Estimates, from a fitted model

ML-estimated melting point [K]:
Li2Sc: 693
calcium strontium fluoride Ca0.55Sr0.45F2: 1547
Mg-Pd compound MgPd5: 1632
potassium cesium chloride K0.32Cs0.68Cl (Fm-3m): 911
TbB: 1877
SrSb12Rh4: 1293
Tb2NF3 (Ibam): 1865
Fe-Cd compound Fe5Cd3: 1209